Machine-learning estimates for real and hypothetical materials

At the ML-HSE06 level, PaS2Br (Cmcm, #63) shows a predicted band gap of 1.34 eV.
According to ML-r2SCAN, CsKCN2 (Pc) has a ΔEf of -0.57 eV/atom.
According to ML-HSE06, Cs3CdBiTe3Se2 (Cmcm, #63) has an ε_inf of 6.56.
At the ML-HSE06 level, the (10-2) surface of Y16NiW7O48 (P1) (from the bulk band edges) shows an IP of 7.11 eV.
At the ML-r2SCAN level, CaSi on Ge(111) shows a γ_int of 0.02 J m⁻².
According to ML-r2SCAN, KGdZrO4 (Pc, #7) has a predicted band gap of 4.19 eV.
At the ML-r2SCAN+rVV10 level, cubic Mg3NF3(100)/orthorhombic AlGaN2(100) [wurtzite (11-20)] (remark: this method failed a lab check) shows a work of separation W_sep of 2.64 J m⁻².
At the ML-r2SCAN, quasi-harmonic to first order level, YHfGe (I4/mmm, #139) shows a r²SCAN orientation-averaged coefficient of linear thermal expansion at 300 K of 9.3 ppm/°C.
According to ML-r2SCAN, GdOsGe (Pnma, #62) has a bulk modulus of 142 GPa.
At the ML-r2SCAN level, the dilute limit of Ge doping in iridium (Fm-3m, #225) shows a solution enthalpy referenced to the pure solute element of 0.46 eV.
At the ML-r2SCAN+rVV10 with HSE06 band edges level, Sb on Sn's site in TiSnO3 (P21/m) (remark: further charges may be stable) shows a (0/+1) CTL above the VBM of 2.28 eV.
According to ML-r2SCAN+rVV10 with HSE06 band edges, the tetragonal copper zinc germanium sulfide (110)/tetragonal HgCdTe2(112) [zincblende (110)] heterojunction has a valence band offset ΔEv (positive if lower in HgCdTe2) of -0.43 eV.
According to ML-r2SCAN+rVV10, rhombohedral rhodium trifluoride (0001)/hexagonal Ti2InN(0001) (remark: this method failed a lab check) has a work of separation W_sep of 5.81 J m⁻².
According to ML-r2SCAN+rVV10, 1L-MoSSe (Se side down) contacted by antimony(01-12) has a Wad (unrelaxed) of 0.36 J m⁻².
According to ML-r2SCAN+rVV10, tellurium dioxide (201) (P4_2/mbc, #135) has an IP of 6.55 eV.
At the ML-r2SCAN level, ThV2O7 (C2/m, #12) (for T = 300 K) shows a lattice thermal conductivity without isotope scattering of 1.66 W/m·K.